1. MnBaMoO6 (space group P42nm), 300 K: ML-r²SCAN+U lattice thermal conductivity κl in the absence of isotopic disorder 3.4 W/(m K)
2. ZnSe(110)/triclinic HfZrO4(001) [baddeleyite (001)]: ML-r²SCAN+rVV10 (remark: this method failed a lab check) work of interfacial separation 0.72 J/m2
3. Ni4CuZn5 (space group P4/mmm): ML-r2SCAN shear modulus of elasticity 61 GPa
4. Sr4PdIn3 (space group P63/mmc): ML-r2SCAN estimated band gap 0.00 eV
5. Ta3BeBTe4O18(1-11) surface (space group P1), from the bulk band edges: ML-r2SCAN ionisation energy 7.47 eV
6. Y4WN (space group Imma), (101) surface: ML-RPBE energy of adsorption of CO (GGA-RPBE) -2.69 eV
7. melt-quenched amorphous Si0.62B0.32Mg0.06O1.78: ML-r2SCAN (remark: a learned potential made the glass) low-frequency dielectric constant 3.93
8. monolayer MoTe2 on Tl(0001): ML-r²SCAN+rVV10 unrelaxed work of adhesion 0.48 J/m2